However they are worded, all statements below give machine-learned estimates of the named method's results, not calculations or measurements. Some random noise has been added.

Here the minimum segregation energy (interface minus semiconductor interior, at the most favourable site) for B at a site normally held by Ge where rhodium meets germanium(110) (remark: an idealized interface) is given by ML-estimated r2SCAN as -0.7 eV.
Density functional theory with ML-estimated r2SCAN puts the dopant segregation energy for a substitutional P atom at the buried interface of cobalt disilicide-covered germanium(111) (remark: an idealized interface) at -1.6 eV.
Within the ML-estimated r2SCAN approximation, the solute segregation energy (energy with the dopant at its preferred interface site less that with it in the semiconductor) for a substitutional C atom at the interface that germanium(001) forms with ScCu2Ga (remark: an idealized interface) takes the value -1.7 eV.
Q: What is the ML-estimated HSE06 E_bind (isolated defects minus complex) for neutral pair from neutral constituents for vanadium on Cd's site next to interstitial Na in zinc-blende CdTe (F-43m)? A: 0.64 eV.
